Formula & Theory & Remark & Mass density [g/cm3] \\
\hline
a-Ge₂₄As₄₃Se₃₃ & ML-r2SCAN+rVV10 & a learned potential made the glass & 4.6 \\
amorphous Fe63Al20B11W6 & ML-DFT (r2SCAN) & a learned potential made the glass & 7.3 \\